Values estimated by a neural network for known or invented materials:

With ML-HSE, we obtain for Sb₉Ge₁₂Ga₇Se₇₂ glass (remark: a learned potential made the glass) a predicted electronic gap not counting tail states of 2.03 eV.
With ML-r²SCAN, we obtain for NaLiBe₄Ga₂Te₈ (P1̄) a predicted bandgap of 1.79 eV.
With ML-r²SCAN, we obtain for 74.1SnO₂-24.4MgO-1.5Ga₂O₃ glass (mol%) (remark: a learned potential made the glass) a DC dielectric constant of 13.8.
Calculations on the (101̄0) surface plane of PrCuIn (P6̄2m) with ML-RPBE yield a Cl adsorption energy (RPBE) of -2.54 eV.
Calculations on Pd₁₃Sn₉ (P3₁21) with ML-r²SCAN yield a bulk elastic modulus of 129 GPa.
Calculations on LiSbTeSe (P4₁22) with ML-r²SCAN yield a static dielectric constant κ of 104.
With ML-r2SCAN+rVV10, we obtain for a two-layer WS₂ slab (remark: this method failed a lab check) a work of separation of 0.344 J m-2.
With ML-r2SCAN with HSE06's shift, we obtain for Si₀.₈₇Sr₀.₀₇B₀.₀₆O₀.₈₁₅N₀.₇₂₃ glass (remark: a learned potential made the glass; this method failed a lab check) a predicted optical band gap Eg from the Tauc plot of 5.08 eV.
Calculations on the boron vacancy (V_{B}) in boron monoarsenide (P6₃mc) with ML-HSE (remark: further charges may be stable) yield a (0/-1) level relative to the valence band maximum of 0.39 eV.
With ML-r2SCANh, we obtain for Ra₇SrSn₁₂O₃₂ (Cm) a formation energy per atom of -2.20 eV atom⁻¹.
With ML-r2SCAN+rVV10, we obtain for As₂₈Sb₂₃Se₄₉ glass (remark: a learned potential made the glass) a formation energy of -0.07 eV atom⁻¹.
Calculations on the (110) surface plane of IrO(PO₄) (C2/c) with ML-r²SCAN yield a WF of 7.14 eV.